Q: What does ML-r2SCAN give for Mg12Mn2CuP2O20 [I4/mmm] (at 300 K)?
A: The κL along c is 8 W/mK.

Q: What does ML-r2SCAN give for SnCu3YLa2S8 [Cmc2_1] (at T = 300 K)?
A: The κL along c is 1.1 W/mK.

Task: estimate the ML-r2SCAN result for Ca2Be2Al3P2N9 [P31] (at 300 K).
Answer: κL along c 14 W/mK

Task: estimate the ML-r2SCAN+rVV10 result for GaAlBaTe4 [P-6] (at T = 300 K).
Answer: κL along c 2.4 W/mK

Task: estimate the ML-r2SCAN+rVV10 result for Sr2FeAs2 [Ibam] (at 300 K).
Answer: κL along c 4 W/mK

Q: What does ML-r2SCAN give for Sb2O6Se [Ccce] (at T = 300 K)?
A: The κL along c is 1.9 W/mK.

Q: What does ML-r2SCAN+U give for Gd2MnS2O14Te2 [P-1] (at T = 300 K)?
A: The κL along c is 1.3 W/mK.

Q: What does ML-r2SCAN+U give for Mn2V2Fe3CoO13 [P63mc] (at 300 K)?
A: The κL along c is 6 W/mK.

Q: What does ML-r2SCAN+rVV10 give for Zn3AlGe2Te8As7 [Cm] (at T = 300 K)?
A: The κL along c is 2.3 W/mK.

Q: What does ML-r2SCAN give for Cu3U2O9 [P1] (at 300 K)?
A: The κL along c is 2.7 W/mK.

Q: What does ML-r2SCAN give for Ca2Sb2O2Se3 [C2/m] (at 300 K)?
A: The κL along c is 0.9 W/mK.

Q: What does ML-r2SCAN give for CaBaF4 [Cmc2_1] (at T = 300 K)?
A: The κL along c is 1.2 W/mK.

Q: What does ML-r2SCAN+rVV10 give for MnZnCuGeTe4 [P-1] (at T = 300 K)?
A: The κL along c is 1.6 W/mK.

Task: estimate the ML-r2SCAN result for CdAl2SiO6 [C2/c] (at 300 K).
Answer: κL along c 5 W/mK

Task: estimate the ML-r2SCAN result for PdSe [P4_2/mmc] (at T = 300 K).
Answer: κL along c 21 W/mK

Task: estimate the ML-r2SCAN result for SmCsO2 [R-3m] (at T = 300 K).
Answer: κL along c 3.3 W/mK

Q: What does ML-r2SCAN+U give for Mg3P2O8 [P2_1/c] (at T = 300 K)?
A: The κL along c is 8 W/mK.

Q: What does ML-r2SCAN give for Sr2B2O2S3 [C2/m] (at 300 K)?
A: The κL along c is 1.5 W/mK.

Q: What does ML-r2SCAN give for In2ZnTl4Li4GeS12 [Pc] (at T = 300 K)?
A: The κL along c is 0.6 W/mK.

Task: estimate the ML-r2SCAN result for SrAlSm3O7 [Cmme] (at 300 K).
Answer: κL along c 2.5 W/mK

Q: What does ML-r2SCAN give for B4RuO8 [C2/m] (at T = 300 K)?
A: The κL along c is 33 W/mK.

Q: What does ML-r2SCAN give for Mg3SrSiN4 [P4_2/m] (at T = 300 K)?
A: The κL along c is 5 W/mK.

Q: What does ML-r2SCAN give for TaEuSi2O7 [C2] (at T = 300 K)?
A: The κL along c is 5 W/mK.

Q: What does ML-r2SCAN give for Ni2BaO3 [Immm] (at T = 300 K)?
A: The κL along c is 5 W/mK.

Task: estimate the ML-r2SCAN result for ZnAl2Se3S [Pmc2_1] (at T = 300 K).
Answer: κL along c 9 W/mK

Task: estimate the ML-r2SCAN+U result for InNiO3 [R3] (at 300 K).
Answer: κL along c 9 W/mK

Q: What does ML-r2SCAN give for Mo2Cu4Nb2BaO16 [P2] (at T = 300 K)?
A: The κL along c is 2.1 W/mK.

Task: estimate the ML-r2SCAN+rVV10 result for Bi2SrBa2 [Cmc2_1] (at T = 300 K).
Answer: κL along c 0.6 W/mK

Q: What does ML-r2SCAN+rVV10 give for MgCa2P2 [Cmc2_1] (at T = 300 K)?
A: The κL along c is 4 W/mK.

Task: estimate the ML-r2SCAN result for Cu2ZnSiAsS3 [Cm] (at 300 K).
Answer: κL along c 8 W/mK

Task: estimate the ML-r2SCAN result for ZrNbP3O12 [R3c] (at T = 300 K).
Answer: κL along c 1.2 W/mK

Task: estimate the ML-r2SCAN result for CuCd2Sc2SbS7 [Pmc2_1] (at T = 300 K).
Answer: κL along c 1.1 W/mK